# Estimates from a network trained on simulations for known or invented materials

We ran ML-r2SCAN+rVV10 on ordered SrI1.75Br0.25 (P3m1) and found that its m_h* is 1.97 m0. When the (2 1 1) facet of cesium sodium phosphide CsNa2P11 (I41/acd) is calculated with ML-r2SCAN+U, the surface energy σ is 0.20 J/m².